Machine-learning estimates for real and hypothetical materials

Calculations on the (001) face of AuNb7Sc14Cs2 (space group I4/mmm) with ML-DFT (r2SCAN) yield a surface energy of 0.08 J/m².

With ML-hybrid DFT (HSE06), we obtain for W4PbO12 (space group Im-3m) a predicted band gap of 0.00 eV.